At the ML-r²SCAN+rVV10 level, Pm-3m VIr3(111) on Pnma LaGaO3(001) (remark: this method failed a lab check) shows an interfacial work of separation of 2.36 J/m².